Estimates for ideal, clean interfaces

crystal & functional & work of separation [J m⁻²] \\
\hline
P63/mmc Ru(10-11) on P6/mmm HfB2(0001) & ML-r2SCAN+rVV10 & 5.98 \\
Fd-3m Ti2C(111) on P6/mmm LaZn5(0001) & ML-r2SCAN+rVV10 & 3.96 \\